Note: every value here is a machine-learned estimate of the named method's result; none was calculated or measured. Some random noise has been added.

As for the complex formed by the Zr interstitial and Sc on the Zn site (Zrᵢ–Sc_{Zn}) in cubic ZnTe (zinc telluride) (F-43m), the association energy (positive if bound) for neutral pair from neutral constituents with estimated HSE06 comes out at 0.6 eV.
Here the complex binding energy (neutral defects, positive = bound) for the S_O-Cr_i complex in α-quartz GeO2 (P3_121, trigonal) is given by estimated HSE06 as -0.06 eV.
Density functional theory with estimated HSE06 puts the complex binding energy for neutral pair from neutral constituents (positive = bound) for P on O's site next to S on O's site in wurtzite BeO (P63mc) at 1.7 eV.
Density functional theory with estimated HSE06 puts the binding energy of the complex (positive = bound) for neutral pair from neutral constituents for a complex of a Ni interstitial and a Pd interstitial in tungstenite (WS₂) (P6₃/mmc, No. 194) at 0.5 eV.
For the binding energy of the complex (neutral pair from neutral constituents, energy cost of separating the pair) for Pt on Zn's site next to Sb on S's site in zinc-blende ZnS (F-43m), the estimated HSE06 value is 3.43 eV.
We report the estimated HSE06 pairing energy for neutral defects (isolated defects minus complex) for Cr on Cu's site next to Si on O's site in Cu2O (Pn-3m) as 1.9 eV.
Result for interstitial Cu next to interstitial Hf in zinc-blende CdTe (F-43m), estimated HSE06 level, E_bind for neutral pair from neutral constituents (positive = bound): about 1.21 eV.
Our estimated HSE06 estimate of the association energy (positive means attraction) for neutral pair from neutral constituents for a complex of gold at an interstitial site and platinum at an interstitial site in zircon-type hafnium silicate is 3.6 eV.
System: Sn-site C complexed with Cr at an interstitial site in cassiterite (SnO₂); functional: estimated HSE06; pairing energy (positive = bound) for neutral defects: 3.5 eV.
